Task: estimate the ML-HSE06 + spin-orbit coupling result for AlSb/In0.1875Ga0.8125As0.0625Sb0.9375 grown on AlSb(001) (remark: this method failed a lab check).
Answer: hole barrier from AlSb into In0.1875Ga0.8125As0.0625Sb0.9375 -0.47 eV